Surrogate-model predictions

estimated HSE06 predicts that a complex of substitutional La on the Ga site and S at a site normally held by P at nearest-neighbour separation in zinc-blende GaP in F-43m has an energy released by the reaction La_Ga(0) + S_P(+1) → La_Ga–S_P(+1) of 0.24 eV.

surrogate HSE06 predicts that B replacing an Y atom paired with N substituting for O in bixbyite Y2O3 has a binding energy of the pair in charge state +2 of 1.95 eV.

ML-predicted HSE06 predicts that the 1NN complex of one Si atom in place of a host Zn atom with one Be atom in an interstitial position in zincite (ZnO) has a binding energy (attraction positive) for Si_Zn(+2) + Be_i(+2) → Si_Zn–Be_i(+4) of -1.74 eV.

ML-predicted HSE06 predicts that one C atom in an interstitial position with one In atom in place of a host Ga atom as its nearest neighbour in zinc-blende GaAs in F-43m has a binding energy of the pair in charge state -1 of 0.14 eV.